Values estimated by a neural network for possibly hypothetical materials (not simulated directly)

ML-r2SCAN with HSE06 band edges run on GaB3N4 [P-43m], nitrogen-on-boron antisite defect, in the growth that favours it most (remark: further charges may be stable) finished: E_f(q = +2, E_F = E_VBM) = 4.61 eV
ML-r2SCAN+rVV10 with HSE06 band edges run on BiGa2Se4 [P4/nnc], titanium dopant on a selenium site, in the growth that favours it most (remark: further charges may be stable) finished: E_f(q = +2, E_F = E_VBM) = 1.32 eV
ML-r2SCAN with HSE06 band edges run on BaGeTeO6 [P-6c2], interstitial Te, in the growth that favours it most (remark: further charges may be stable) finished: E_f(q = +2, E_F = E_VBM) = -1.80 eV
ML-r2SCAN+rVV10 with HSE06 band edges run on ordered Mg0.5Cd0.5Te [I-42d], cobalt dopant on a magnesium site, in the growth that favours it most (remark: further charges may be stable) finished: E_f(q = +2, E_F = E_VBM) = 1.03 eV